Estimates, from a fitted model

# ML-estimated refractive index; ML-estimated highest phonon frequency [cm⁻¹]; ML-estimated atomic volume Ω [Å³ per atom]; ML-estimated Debye temperature [kelvins]; ML-estimated high-frequency dielectric constant
K₂Sr₂Se₃O₁₂, 1.60 920 15.81 290 2.69
MnH4O2F2, 1.47 2800 9.27 400 2.20
Ge₀.₈Si₀.₂O₂, 1.70 1000 12.73 420 2.84
Al₀.₄Ga₀.₆As, 3.21 370 22.6 350 9.7
CuBa₂Cl₆, 1.79 290 26.2 200 3.24
K₂Co₂(SeO₄)₃, 1.68 910 14.52 310 2.89
Ba₆LiClO₇, 1.92 530 20.1 270 3.61
Pd₂Pb₃O₇, 2.94 600 13.95 250 7.8
Be4LiSbO7 (space group P63mc), 1.77 970 8.37 760 3.06
Cs₄Cu₀.₂₈Ni₀.₇₂WO₆, 1.79 850 22.1 190 3.13
KFeSi₃S₈, 2.13 600 22.8 270 4.56
TlGaO2, 2.19 690 15.92 240 4.57
Ca₃FeCrGe₃O₁₂ (space group Ia-3d), 1.88 860 12.37 500 3.47
VSCl₃F₄, 1.70 790 19.75 180 2.95
Ge₄B₄, 3.67 770 13.17 580 12.8
AgAsSeO4, 1.90 870 14.35 250 3.68
Mg₀.₅Ni₀.₅O, 2.01 500 9.21 730 3.92
Ca₃Cr₂Si₃O₃.₆S₈.₄, 2.22 800 18.40 390 4.83
Ag₂CdBr₄ (space group Cmmm), 1.99 170 27.9 120 3.90
CdGa₂Ni₂Te₄Se₂, 3.21 270 25.1 190 11.0
NaI0.92Tl0.08, 1.84 130 34.3 160 3.23
Ca₃Ge₃Au₂O₁₂, 1.96 790 12.84 400 3.88
Rb₆Mo₂Cl₄O₅, 1.65 780 25.1 190 2.71
Ag₃SbSe₃, 3.37 220 24.0 120 9.8
Li₁.₈₈₄Si₁.₈₈₅Bi₀.₂₆O₄.₇₃₉, 1.65 1100 11.70 560 2.66
Ba₄NaW₂N₇, 2.39 960 18.84 260 5.3
Ti₂N₂O, 3.23 770 11.14 630 9.3
Fe₃As₂O₈, 1.86 900 12.11 410 3.46
CrSb₂F₁₂, 1.44 730 14.13 260 2.13
RbFeBr3, 1.82 220 29.7 140 3.31
CaZnBa₀.₈Sr₀.₂F₆, 1.48 520 14.15 340 2.18
SrC₅O₂N₃H₅Br, 1.73 3100 12.33 270 3.00